# ML estimates for materials that may not exist (not first-principles results)

Cd2La (Fd-3m)
functional: ML-DFT-r2SCAN
shear modulus G: 23.3 GPa